{"formula": "InGaAs2(110) with a V2AlC overlayer", "xc": "ML-r2SCAN meta-GGA", "interfacial energy γ [J/m²]": 0.69}
{"formula": "Si(001) with an ErPt3 overlayer, with interfacial Se", "xc": "ML-r2SCAN meta-GGA", "interfacial energy γ [J/m²]": -0.21}